Surrogate-model predictions

## monoclinic HfO2 (P21/c), single Cu atom replacing Hf as a nearest neighbour of substitutional Mn on the Hf site
ML-HSE06 results
neutral-state association energy: 0.96 eV

## β-Ga2O3 (C2/m), nearest-neighbor pair of an extra, interstitial fluorine atom and a Zr_Ga substitution
ML-predicted HSE06 results
binding energy (positive if they attract) (Zr_Ga(+1) + F_i(-1) → Zr_Ga–F_i(0)): 1.01 eV